compound	space group	system	method	remark	result
Cu alloyed with Hf (T = 700 K)	-	-	ML-r2SCAN	-	GB segregation free energy -0.84 eV
diamond(111)/ZrIr3 interface	-	-	ML-r2SCAN	-	interfacial energy per unit area (γ_int) 3.54 J/m^2
La2Y4O9	C2	(201) surface, from the bulk band edges	ML-r2SCAN	-	VBM depth below vacuum 5.33 eV
Hf2C3O9	#2	-	ML-r2SCAN+U	-	compression modulus 65 GPa
KSrBiTeO6	P-1	-	ML-r2SCAN	-	shear modulus 56 GPa
La2Zr11ScAu10	P4/mmm	-	ML-r2SCAN	-	shear modulus 37.4 GPa
Mo(110) on V-ended V2AlC(0001) (211 MAX structure)	-	-	ML-r2SCAN+rVV10	this method failed a lab check	ideal work of separation (W_sep) 5.66 J/m^2
Hg5OS4	#156	-	ML-r2SCAN+rVV10	without LO-TO splitting	maximum zone-center phonon frequency (no LO-TO splitting) 414 cm-1
N-terminated Ta2N(11−21) (ε-Fe2N structure)–Ti(0001) interface	-	-	ML-r2SCAN+rVV10	this method failed a lab check	ideal work of separation (W_sep) 4.81 J/m^2
Pnma Ca2Ge(100) on Imma Zn2SnO4(100) [spinel (110)]	-	-	ML-r2SCAN+rVV10	this method failed a lab check	separation work 2.71 J/m^2
TaNi2(110) (I4/mmm) contact to SrMg2Sb2(0001) (P-3m1)	-	-	ML-r2SCAN+rVV10 with HSE06 band edges	this method failed a lab check	electron Schottky barrier 0.43 eV
Ti2NiSrO6	#15	-	ML-r2SCAN+U	without LO-TO splitting	maximum zone-center phonon frequency (no LO-TO splitting) 837 cm-1